Surrogate-model predictions

crystal; method; remark; work of separation [J/m²]
hexagonal ScTe(10-10) on a hexagonal LaCu₂(10-11) substrate; ML-estimated r2SCAN+rVV10; -; 0.86
I41/amd Sn(101) on P4/mmm NbIr(100); ML-estimated r2SCAN+rVV10; -; 3.59
Pd(001)/TiSi(210) stack; ML-estimated r2SCAN+rVV10; this method has passed no lab check, and failed one on pairs that react; 4.21
Pm-3m YPd3(100) on I4/mcm SrS2(112); ML-estimated r2SCAN+rVV10; this method failed a lab check: work of separation; 1.98
Fm-3m Au(100) on P63/mmc BaAgP(10-12); ML-estimated r2SCAN+rVV10; this method failed a lab check: work of separation; 1.82
I4/m Ti4O5(001) on Fm-3m Ag(100); ML-estimated r2SCAN+rVV10; -; 1.5
P-3m1 PtSe2(0001) on P63/mcm Sc5Si3(10-10); ML-estimated r2SCAN+rVV10; -; 1.97
B2 TbMg(100) on a cubic HfW₂(111) substrate; ML-estimated r2SCAN+rVV10; -; 3.71
cubic TaN(100) on a cubic RuAl(111) substrate; ML-estimated r2SCAN+rVV10; -; 4.31
Fd-3m ZnAl2O4(110) on P63/mmc InGaO3(0001); ML-estimated r2SCAN+rVV10; -; 2.2
tetragonal Sn(101) on a hexagonal Ti₂AlC(0001) substrate; ML-estimated r2SCAN+rVV10; -; 3.33
fcc Pt(111) on an orthorhombic SrNbO₃(010) substrate; ML-estimated r2SCAN+rVV10; -; 3.16
Fd-3m YRh2(110) on Pm-3m TmIn3(110); ML-estimated r2SCAN+rVV10; -; 3.08
Cu(111)/TiO2-terminated BaTiO₃(001) stack; ML-estimated r2SCAN+rVV10; this method failed a lab check: a work of adhesion's change between two substrates; 1.17
P4/mmm CoPt(101) on P6/mmm ZrB2(0001); ML-estimated r2SCAN+rVV10; -; 4.94
bcc Nb(110) on a cubic La₂O₃(110) substrate; ML-estimated r2SCAN+rVV10; this method failed a lab check: work of separation; 1.37
orthorhombic ZnSiN₂(010) on a tetragonal Ca₃BN₃(110) substrate; ML-estimated r2SCAN+rVV10; -; 1.9
P-6m2 InSe(0001) on Pn-3m Cu2O(111); ML-estimated r2SCAN+rVV10; -; 0.59
monoclinic TaSb₂(001) on a cubic BaF₂(110) substrate; ML-estimated r2SCAN+rVV10; this method failed a lab check: work of separation; 0.98
pyrochlore Bi₂Ir₂O₇(110) on a rhombohedral RbDyO₂(10-14) substrate; ML-estimated r2SCAN+rVV10; this method failed a lab check: work of separation; 1.49
hexagonal Cd(10-11) on a rhombohedral Zr₃O(11-23) substrate; ML-estimated r2SCAN+rVV10; -; 2.68
Re(0001) on RuO2(110) (rutile structure); ML-estimated r2SCAN+rVV10; this method has passed no lab check, and failed one on pairs that react; 3.23
P63/mmc Na3As(0001) on F-43m InP(111)B; ML-estimated r2SCAN+rVV10; -; 1.13
cubic V₃Ge(100) on a cubic Cs₂SnCl₆(100) substrate; ML-estimated r2SCAN+rVV10; this method failed a lab check: work of separation; 0.44
hexagonal Co(10-10) on a cubic AlP(110) substrate; ML-estimated r2SCAN+rVV10; this method failed a lab check: work of separation; 2.34
cubic BaZrO₃(100) on a cubic Ag₃PO₄(100) substrate; ML-estimated r2SCAN+rVV10; -; 1.63
rhombohedral KLaTe₂(0001) on a rhombohedral InSe(0001) substrate; ML-estimated r2SCAN+rVV10; -; 0.17
Im-3m Mo(111) on P63/mcm Sc5Si3(0001); ML-estimated r2SCAN+rVV10; -; 4.24
rock-salt LiI(110) on a rhombohedral RbLuSe₂(10-14) substrate; ML-estimated r2SCAN+rVV10; -; 0.45
cubic TiC(100) on a hexagonal BeO(10-10) substrate; ML-estimated r2SCAN+rVV10; this method failed a lab check: work of separation; 0.7
Cmcm NiB(110) on I4/mmm In(001); ML-estimated r2SCAN+rVV10; -; 2.21
Pnma GeSe(100) on P63mc CdSe(11-20); ML-estimated r2SCAN+rVV10; -; 0.28